Estimates for ideal, clean interfaces

cobalt aluminide (110) (Pm-3m) deposited on calcium stannate (10-14) (R-3)
functional: ML-predicted r²SCAN+rVV10
remark: this method failed a lab check: work of separation
work of interfacial separation: 1.93 J/m^2